Estimates for ideal, clean interfaces

1. W(110) on AlN(10−10) (wurtzite structure): estimated r2SCAN+rVV10 (remark: this method failed its lab check) work of separation 3.32 J m⁻²